Estimated by a model fitted to DFT

P21/c Co2Al9(001) on Fm-3m AgBr(100) was studied in ML-predicted r2SCAN+rVV10 (remark: this method failed a lab check: work of separation), where its W_sep equals 1.2 J/m2.